# A fitted model's guesses for known or invented materials (not calculations)

Ba2BiTaO6 in R-3 was studied in ML-r2SCAN, where its ε(0) equals 79.

Within ML-r²SCAN+rVV10, a-Zn0.9Hf0.1O1.1 (remark: a learned potential made the glass) is found to have a per-atom formation energy of -1.84 eV/atom.

Within ML-r²SCAN+rVV10, from the Fermi surface, Ir2Te5 in P1 is found to have a direction-averaged plasma frequency of 1.23 eV.

SrNiOsO6 in P312 was studied in ML-r²SCAN+U, where its modulus of rigidity equals 42.6 GPa.